Estimated by a model fitted to DFT

{"formula": "3C-SiC", "case": "complex of a Se_C substitution and a beryllium interstitial", "xc": "ML-estimated HSE06", "remark": "shallow levels aren't counted", "transition level above valence band (+4/+2) [eV]": 1.05}
{"formula": "HfZrO4", "sg": "Pc", "case": "extra Mn atom between lattice sites and the Ca_Zr substitutional defect side by side, an ordered alloy", "xc": "surrogate HSE06", "complex binding energy, Ca_Zr(-2) + Mn_i(+4) → Ca_Zr–Mn_i(+2) [eV]": 2.01}
{"formula": "rutile SnO2", "sg": "P42/mnm", "case": "F at an interstitial site adjacent to the Cl interstitial", "xc": "ML-predicted HSE06", "energy lowering upon pairing, Cl_i(+1) + F_i(+1) → Cl_i–F_i(+2) [eV]": 0.6}
{"formula": "wurtzite ZnO", "sg": "P63mc", "case": "C on O's site next to a vacancy of O", "xc": "ML-estimated HSE06", "binding energy when E_F lies at the conduction band's bottom [eV]": 0.32}